Machine-learning estimates, not calculations

P4/nmm PrOCl(001) on F-43m CdS(100)
functional: ML-r2SCAN+rVV10
interface separation energy: 0.58 J/m²